Surrogate-model predictions

surrogate r²SCAN+rVV10 gives an orthorhombic Ni2Si(001)/face-centered cubic Pb(100) junction a work of separation of 1.94 J/m^2.
surrogate r²SCAN+rVV10 predicts that a tetragonal Ta2Se(001)/orthorhombic TiSi(110) junction has a work of separation of 0.7 J/m^2.
surrogate r²SCAN+rVV10 predicts that a pyrochlore Bi2Ir2O7(110)/cubic RbAu(110) junction (remark: this method failed a lab check: work of separation) has a work of separation of 1.22 J/m^2.
surrogate r²SCAN+rVV10 predicts that a hexagonal Ta2AlC(0001)/tetragonal KN3(100) junction (remark: this method failed a lab check: work of separation) has a work of separation of 1.11 J/m^2.
surrogate r²SCAN+rVV10 predicts that a tetragonal SrGa4(103)/cubic TiN(100) junction has a work of separation of 0.95 J/m^2.
surrogate r²SCAN+rVV10 predicts that an orthorhombic PdGe(111)/hexagonal Pt2Si3(0001) junction has a work of separation of 2.43 J/m^2.
surrogate r²SCAN+rVV10 gives a tetragonal MoB(001)/orthorhombic CuTe(001) junction a work of separation of 1.06 J/m^2.
surrogate r²SCAN+rVV10 gives Pnma CoB(110) on I-4 Cu2ZnSnSe4(100) (remark: this method failed a lab check: work of separation) a work of separation of 1.99 J/m^2.